These calculated values have been blurred a little, so none is exact.

Using approximate HSE06, we find that the binding energy of the complex for neutral pair from neutral constituents (energy released on pairing) for a pair made of S substituting for N and Ca substituting for Ga in GaN is about 3.1 eV.
The table lists the approximate r²SCAN+rVV10 with HSE06 band edges VBO (film relative to the substrate) for AlSb (110) (F-43m) covered by GeSe (001) (Pnma) as about -0.6 eV.
For the 2D heterostructure GaSe/PtSeTe, the CBO (top layer relative to the bottom layer) at the approximate r²SCAN+rVV10 with HSE06 band edges level of theory is about 0.28 eV.
Estimated unrelaxed Wad for crystalline OsV on top of a-Al₂O₃, with 7 interfacial O atoms per nm² (remark: a learned potential made the glass) (approximate r2SCAN): 1.94 J/m².
Approximate r2SCAN | Hf on Si's site next to P on Si's site in alpha-quartz SiO2 (P3221) | binding energy of the complex for Hf(Si) (q = 0) + P(Si) (q = +1) -> (Hf(Si)-P(Si)) (q = +1) (energy released on pairing) | 0.5 eV
With exchange and correlation described by approximate HSE06, the (0 0 1) in-plane migration barrier for interstitial In (Inᵢ) diffusion in ZnO (q=+3) (remark: r2SCAN's barrier changed by +0.34 eV from the smaller supercell to the larger, so it may not be converged in the cell's size) is 1.25 eV.
Modelling a pair made of Se substituting for P and C substituting for P in InP with approximate HSE06, one finds that the binding energy of the complex for neutral pair from neutral constituents (energy released on pairing) is about 1.3 eV.
The approximate r2SCAN value of the migration energy (Em) for three-dimensional transport for N migration by the vacancy mechanism in SiC (F-43m, 3C, on C's site, paired with a vacancy of C, charge +1) is 4.63 eV.
This section concerns Au (111) (Fm-3m)/WS₂ (0001) (P6₃/mmc) (remark: this method failed a lab check: a barrier's change between two metals on one substrate), whose φBp in approximate r²SCAN+rVV10 with HSE06 band edges is 0.4 eV.
According to approximate HSE06, the interfacial segregation energy (Si bulk reference) for F as an interstitial at the interface of Si0.75Ge0.25 on Si(001) (1.69×10¹⁴ per cm²) (remark: the alloy is an ordered stand-in) equals -0.1 eV.
Based on approximate r²SCAN (VASP, unrelaxed), the electron barrier height shift for the antimony dopant replacing silicon at site 1 of atomic plane 1 (coordinated by 4 Si) at the interface between silicon and amorphous Pt₀.₅₀Si₀.₅₀, sample 1 is estimated at about -0.5 eV.
